Surrogate-model predictions

According to ML-estimated r²SCAN+rVV10, MoB₂(101̄4) on a Ni₃N(0001) substrate has a work of separation of 4.2 J/m^2. At the ML-estimated r²SCAN+rVV10 level, PbSe(110) on a Cs₂GeF₆(110) substrate shows a work of separation of 0.3 J/m^2. According to ML-estimated r²SCAN+rVV10, P63/mmc VP(10-10) on F-43m AlSb(110) (remark: this method failed a lab check: work of separation) has a work of separation of 1.4 J/m^2. At the ML-estimated r²SCAN+rVV10 level, Ir₃Si(101) on an AlGaN₂(010) [wurtzite (10-10)] substrate (remark: this method failed a lab check: work of separation) shows a work of separation of 2.7 J/m^2. According to ML-estimated r²SCAN+rVV10, R-3m Bi(01-15) on R-3m YOF(0001) (remark: this method failed a lab check: work of separation) has a work of separation of 0.2 J/m^2. According to ML-estimated r²SCAN+rVV10, Cu₂SiSe₃(010) on a KPrO₂(101̄4) substrate has a work of separation of 0.7 J/m^2. According to ML-estimated r²SCAN+rVV10, Os(101̄1) on a TaRu(110) substrate has a work of separation of 6.2 J/m^2. At the ML-estimated r²SCAN+rVV10 level, P6/mmm TaB2(10-12) on I4/mcm Co2B(110) shows a work of separation of 4.1 J/m^2.